All results below come from a machine-learned surrogate that estimates what the named method would give; none is a calculation or measurement. Some random noise has been added.

Note on a film of Cu (001) on MnP-structured NiSi (011) with 3/4 ML of B at the interface (remark: this method has passed no lab check, and failed one on pairs that react): relaxed separation work with estimated r2SCAN+rVV10 is 2.8 J/m^2.
Question: For Nb (110) bonded to B-type pentoxide-structured Nb2O5 (111) with 12.9 atoms of H per square nanometre in between (remark: this method failed a lab check: a work of adhesion's change between two substrates), what is the relaxed work of separation (cost per unit area of detaching the film, with the impurity on the more favourable face) in estimated r2SCAN+rVV10? Answer: 1.11 J/m^2.
Modelling a film of Cd (0001) on V-terminated cubic perovskite-structured SrVO3 (001) with 11.0 atoms of B per square nanometre at the interface (remark: this method has passed no lab check, and failed one on pairs that react) with estimated r2SCAN+rVV10, one finds that the work of separation after relaxation is 1.52 J/m^2.
For the Sb (0001)/A-type sesquioxide-structured La2O3 (0001) interface after the addition of C impurities at 7.5e14 cm⁻² (remark: not checked against measurements), the estimated r2SCAN meta-GGA impurity-modified work of separation is 0.4 J/m^2.
Checked the estimated r2SCAN+rVV10 work of separation (relaxed separated slabs minus the joined interface, per unit area, with the impurity on its preferred side) for the interface between Cr (110) and Zr-terminated 211 MAX-structured Zr2SnC (0001) containing S at an areal density of 8.2 nm^-2 (remark: this method has passed no lab check, and failed one on pairs that react) and got 2.60 J/m^2.
Entry for the Pd (111)/Si3N4 (10-10) (β-silicon nitride type) junction incorporating 9.1 atoms of B per square nanometre (remark: not checked against measurements): estimated r2SCAN meta-GGA interfacial work of separation (both surfaces relaxed, impurity retained by the one that binds it more strongly) = 2.3 J/m^2.
Within the estimated r2SCAN meta-GGA approximation, the interfacial work of separation (both surfaces relaxed, impurity retained by the one that binds it more strongly) for Cr (110)/bixbyite-structured Y2O3 (110) with 1.4e15 atoms/cm² of Al between film and substrate (remark: not checked against measurements) takes the value about 1.3 J/m^2.
We consider a film of TiN (001) on WC-terminated ζ-Fe2N-structured W2C (110) with H at a dose of 1.1e15 cm^-2 at the interface (remark: this method has passed no lab check, and failed one on pairs that react), for which the estimated r2SCAN+rVV10 separation energy per unit area (after relaxation, impurity kept on the side that minimizes the energy) is about 1.5 J/m^2.
For a system consisting of Sn (100) on B-terminated aluminium diboride-structured ZrB2 (0001) with H at an areal density of 10.6 nm^-2 where the two meet (remark: this method has passed no lab check, and failed one on pairs that react), the estimated r2SCAN+rVV10 relaxed work of adhesion is about 0.5 J/m^2.
[estimated r2SCAN+rVV10] The impurity-modified work of separation for a film of Au (001) on aluminium diboride-structured ScB2 (10-11) with O at an areal density of 2.9 nm^-2 at the interface (remark: this method has passed no lab check, and failed one on pairs that react) is about 1.6 J/m^2.
With the estimated r2SCAN meta-GGA functional, the work of separation after relaxation for the interface between Al (001) and B-terminated aluminium diboride-structured AlB2 (0001) containing 1.1e15 B atoms per square centimetre (remark: not checked against measurements) works out to about 1.87 J/m^2.
For the Na (110)/Ti-terminated Mn5Si3-structured Ti5Si3 (10-11) junction incorporating 4.9 atoms/nm² of F (remark: not checked against measurements), the interfacial work of separation (both surfaces relaxed, impurity retained by the one that binds it more strongly) at the estimated r2SCAN meta-GGA level of theory is 0.8 J/m^2.
For the interface between W (110) and β-YF3-structured YF3 (001) containing P at a dose of 9.2e14 cm^-2 (remark: this method failed a lab check: a work of adhesion's change between two substrates), we find the estimated r2SCAN+rVV10 separation energy per unit area (after relaxation, impurity kept on the side that minimizes the energy) to be about 0.5 J/m^2.
Note that the estimated r2SCAN meta-GGA interfacial work of separation (both surfaces relaxed, impurity retained by the one that binds it more strongly) for the Re (0001)/molybdenum disilicide-structured MoSi2 (001) junction incorporating F at 1/4 monolayer coverage (remark: not checked against measurements) is 1.47 J/m^2.
